Ge (001)/YZn interface by ML-r²SCAN with HSE06 band edges (remark: this method failed a lab check) → n-SBH 0.3 eV
WP2 on ZnO(10-10) by ML-r²SCAN with HSE06 band edges (remark: this method failed a lab check) → n-SBH 0.0 eV